Machine-learning estimates for known or invented materials:

HfCa2O4 (Cmmm), T = 300 K by ML-r2SCAN => percentage of the inverse lifetime of heat-carrying phonons due to four-phonon collisions 4.7
LiTlGa2Mo4O16 (P-1), at 300 K by ML-r2SCAN => percentage of the inverse lifetime of heat-carrying phonons due to four-phonon collisions 21
Ti2CeO5 (P-1), T = 300 K by ML-r²SCAN+U => percentage of the inverse lifetime of heat-carrying phonons due to four-phonon collisions 4.9
AlCu2BiS4 (I-42m), T = 300 K by ML-r2SCAN => percentage of the inverse lifetime of heat-carrying phonons due to four-phonon collisions 21
WMnLaO6 (Cc), T = 300 K by ML-r²SCAN+U => percentage of the inverse lifetime of heat-carrying phonons due to four-phonon collisions 6
InCa3N3 (P6_3/m), T = 300 K by ML-r2SCAN => percentage of the inverse lifetime of heat-carrying phonons due to four-phonon collisions 4.4
nickel iodate (Pa-3), T = 300 K by ML-r²SCAN+U => percentage of the inverse lifetime of heat-carrying phonons due to four-phonon collisions 8
Mg2LiNH2 (Cmc2_1), T = 300 K by ML-r2SCAN => percentage of the inverse lifetime of heat-carrying phonons due to four-phonon collisions 7
SrGeAg2P2 (P-3m1), T = 300 K by ML-r2SCAN => percentage of the inverse lifetime of heat-carrying phonons due to four-phonon collisions 20
Y2O2S (P-3m1), at 300 K by ML-r2SCAN => percentage of the inverse lifetime of heat-carrying phonons due to four-phonon collisions 3.5
ZnB2Se2Te2 (C2), T = 300 K by ML-r2SCAN => percentage of the inverse lifetime of heat-carrying phonons due to four-phonon collisions 4.8
ZrP2O6 (P4_2/m), T = 300 K by ML-r2SCAN => percentage of the inverse lifetime of heat-carrying phonons due to four-phonon collisions 12
Al2LiO2N (Pmc2_1), T = 300 K by ML-r2SCAN => percentage of the inverse lifetime of heat-carrying phonons due to four-phonon collisions 4.8
RhO(OH) (Pmn21), at 300 K by ML-r2SCAN => percentage of the inverse lifetime of heat-carrying phonons due to four-phonon collisions 4.6
HfPdO4 (I4_1md), T = 300 K by ML-r2SCAN => percentage of the inverse lifetime of heat-carrying phonons due to four-phonon collisions 5.2
CuSbSi2 (I-42d), T = 300 K by ML-r²SCAN+rVV10 => percentage of the inverse lifetime of heat-carrying phonons due to four-phonon collisions 11